Calculated results with some random noise added

We ran approximate HSE06 on S at the O position next to Cu in an interstitial position in monoclinic HfO₂ (space group P2₁/c) (remark: a level of S_O–Cu_i may be missing) and found that its binding energy Eb for S(O)× + Cuᵢ• → (S(O)–Cuᵢ)• (positive if bound) is 0.38 eV. We ran approximate HSE06 on Y at the Al position next to Zn at the Al position in AlN and found that its binding energy Eb for Y(Al)× + Zn(Al)× → (Y(Al)–Zn(Al))× (positive if bound) is 0.32 eV.